{"formula": "In2Ba5Se8", "sg": "Fmm2", "case": "neutral Vac(Se), selenium chemical potential at its upper limit", "xc": "ML-r2SCAN+rVV10", "formation energy [eV]": 2.19}
{"formula": "NaMg2InTe4", "sg": "I-42m", "xc": "ML-HSEsol", "remark": "without LO-TO splitting", "highest zone-center phonon [cm-1]": 257}
{"formula": "tungsten (W)", "sg": "Pm-3n", "case": "isolated Sn solute atom", "xc": "ML-r2SCAN", "heat of solution from its element [eV]": 1.64}
{"formula": "Bi12ScLa3O24", "sg": "Ia-3", "xc": "ML-HSE06", "predicted band gap [eV]": 3.40}
{"formula": "ordered Mg0.5Cd0.5Se", "sg": "R3m", "case": "vanadium substituting for Mg, under the most favorable growth conditions for the defect", "xc": "ML-r2SCAN+rVV10 with HSE06 band edges", "remark": "further charges may be stable", "formation energy with Fermi level in mid gap [eV]": 0.85}
{"formula": "strontium (Sr)", "sg": "Fm-3m", "case": "isolated Mn solute atom", "xc": "ML-r2SCAN", "heat of solution from its element [eV]": 0.96}
{"formula": "K4Ag2InAlAs4", "sg": "C2/m", "xc": "ML-r2SCAN+rVV10", "electron effective mass [m_e]": 0.201}
{"formula": "Gd3Ni8Al4", "sg": "P63mc", "case": "(11-20) surface", "xc": "ML-r2SCAN", "work function [eV]": 3.58}
{"formula": "Ru2V2Cs6Se2S11O6", "sg": "C2/m", "case": "T/K = 300", "xc": "ML-r2SCAN", "isotopically pure lattice thermal conductivity [W/(m K)]": 0.49}
{"formula": "MoZr3Sb4 (110) surface", "sg": "Pm-3m", "xc": "ML-r2SCAN", "surface energy [J/m2]": 0.70}
{"formula": "RuEu6O12", "sg": "R-3", "xc": "ML-PBEsol", "shear modulus [GPa]": 57}
{"formula": "In(110)/KLuS2(10-11)", "xc": "ML-r2SCAN+rVV10 with HSE06 band edges", "remark": "this method failed a lab check", "electron barrier [eV]": 0.94}
{"formula": "W(Tl) alloy at 550 K", "xc": "ML-r2SCAN", "free energy of segregation to grain boundaries [eV]": -1.90}
{"formula": "ReMo5TbSe2S6", "sg": "P1", "case": "neutral Vac(S), sulfur chemical potential at its upper limit", "xc": "ML-r2SCAN", "formation energy [eV]": 3.38}
{"formula": "KSbTeSe", "sg": "P21/m", "xc": "ML-G0W0 with spin-orbit coupling", "predicted band gap [eV]": 1.15}
{"formula": "monolayer SnS contacted by Pt3Sn(111)", "xc": "ML-r2SCAN+rVV10", "unrelaxed work of separation [J/m²]": 1.67}